Estimates, from a fitted model

Columns: ML-estimated enthalpy of formation [eV/atom]; ML-estimated thermal conductivity κ [W/(cm K)]; ML-estimated highest phonon frequency ω_max [wavenumbers]; ML-estimated linear thermal expansion coefficient [10⁻⁶ K⁻¹]; ML-estimated Hill shear modulus [GPa]
TaH$_{4}$Ta$_{3}$, -0.18, 0.470, 1400, 8, 80
H$_{4}$B$_{3}$O$_{6}$F$_{5}$, -1.85, 0.0253, 2900, 36, 10
Ba$_{2}$Fe$_{4}$GeSe$_{2}$S$_{6}$, -1.08, 0.0107, 430, 12, 21
NaCs$_{2}$MoCl$_{6}$, -1.91, 0.0081, 300, 31, 11
Sb$_{0.67}$As$_{1.33}$, -0.05, 0.061, 220, 13, 30
CaPCl, -1.80, 0.0226, 390, 19, 27
Ni$_{2}$Pt$_{7}$, -0.04, 0.57, 210, 11, 80
Co$_{2}$P$_{3}$, -0.49, 0.102, 460, 9, 110